These calculated values have been blurred a little, so none is exact

4H-SiC (P63mc), 1NN complex of interstitial F with an extra C atom between lattice sites; approximate HSE06 (remark: the host may rearrange around C_i–F_i(0)); binding energy associated with C_i(+1) + F_i(-1) → C_i–F_i(0): 1.25 eV
hexagonal La2O3, nearest-neighbour configuration of substitutional Ge on the La site and Ge on the La sublattice; approximate HSE06 (remark: the host may rearrange around Ge_La–Ge_La(+3)); pair binding energy (Ge_La(+1) + Ge_La(+1) + h⁺ → Ge_La–Ge_La(+3)): -0.09 eV
diamond cubic Si (Fd-3m), Se occupying one Si site paired with a vacant Si site at nearest-neighbour distance; approximate HSE06; E(0/-1) − E_VBM: 0.9 eV
monoclinic ZrO2, Ca on Zr's site next to Ga on Zr's site; approximate HSE06 (remark: the host may rearrange around Ca_Zr–Ga_Zr(-1)); transition level below conduction band (-1/-3): 2.96 eV
beta-Ga2O3 (C2/m), C on O's site next to Si on Ga's site; approximate HSE06; fixed-charge binding energy for C_O(0) + Si_Ga(+1) → C_O–Si_Ga(+1): -0.1 eV
wurtzite GaN, Al_Ga-C_Ga complex; approximate HSE06; reaction energy gain for Al_Ga(0) + C_Ga(+1) → Al_Ga–C_Ga(+1): -0.2 eV
monoclinic HfO2 (P21/c), nearest-neighbour configuration of Si at a site normally held by Hf and a single Nb atom replacing Hf; approximate HSE06; binding energy associated with Nb_Hf(-1) + Si_Hf(0) → Nb_Hf–Si_Hf(-1): 0.25 eV
sphalerite-type CdTe, Ag_Cd substitution paired with a hydrogen atom at an interstitial site; approximate HSE06; Fermi-level-dependent binding energy at mid-gap: 0.55 eV
YOF (R-3m), Ta migration by the interstitial mechanism, rhombohedral, charge +5; approximate HSE06 (remark: In r2SCAN a form with the displaced host atom further from the guest, or the host further rearranged, lies up to 0.3 eV below the lowest compact form; In r2SCAN the search met a form with two or more host atoms on other elements' sites, 3.6 eV under the path's top; The r2SCAN search in 96 sites also met a path whose top is at only about 2.0 eV); migration energy (within the (0 0 1) plane): 3.15 eV
bulk 2H-MoS2, Nb on Mo's site next to a vacancy of S; approximate HSE06; binding energy (Fermi level at mid-gap): -0.07 eV
HfZrO4 (Pc), nearest-neighbor pair of a Si atom occupying a Hf site and substitutional Sc on the Hf sublattice, an ordered alloy; approximate HSE06; transition level above valence band (0/-1): 0.83 eV
Y3Al5O12 (Ia-3d), interstitial K atom [+1], garnet; approximate r2SCAN (remark: 1 of the search's elastic bands or relaxations gave no result, which could hide a lower path); kinetic barrier to long-range diffusion (in all three dimensions): 1.17 eV